Predictions of a model fitted to DFT for real and hypothetical materials (not calculations):

Task: estimate the ML-r2SCAN+rVV10 result for In2MoN4 (indium molybdenum nitride) [#227].
Answer: Poisson's ratio 0.313

Task: estimate the ML-r²SCAN result for Mo12CoSi3 (molybdenum cobalt silicide) [#47].
Answer: Poisson's ratio 0.276

Q: What does ML-r²SCAN give for Ge2Ni3Zn [#194]?
A: The Poisson's ratio is 0.339.

Task: estimate the ML-r²SCAN result for Sc5Ti6In5Fe4C20 [#148].
Answer: Poisson's ratio 0.247

Q: What does ML-r2SCAN+rVV10 give for C24H18BrCo2NaO8 [#2]?
A: The Poisson's ratio is 0.305.

Q: What does ML-r²SCAN give for Mg6BiAs16Ir [R-3]?
A: The Poisson's ratio is 0.288.

Q: What does ML-r2SCAN+rVV10 give for Sr(H2PO2)2 (strontium phosphinate) [#15]?
A: The Poisson's ratio is 0.285.

Q: What does ML-r²SCAN give for Mg12Sr3Cu intermetallic [#123]?
A: The Poisson's ratio is 0.272.